- Al–Si–Ti–O–N glass (19.5 at.% Al, 17.9 at.% Si, 2.4 at.% Ti, 40.9 at.% O and 19.3 at.% N): ML-HSE06 hybrid DFT (remark: a learned potential made the glass) predicted band gap including tail states 3.45 eV
- Cr2O2(TeO3) in Aem2, interstitial Cr, in the growth that favours it most: ML-r2SCAN+rVV10 with HSE06 band edges (remark: further charges may be stable) defect formation energy at mid-gap 3.63 eV
- amorphous Ge18Sb13Se49Te20: ML-HSE06 hybrid DFT (remark: a learned potential made the glass) predicted band gap (tail states excluded) 1.87 eV
- Bi7OsAg24Te32 in No. 1: ML-r2SCAN+rVV10 formation energy from the elements -0.04 eV atom⁻¹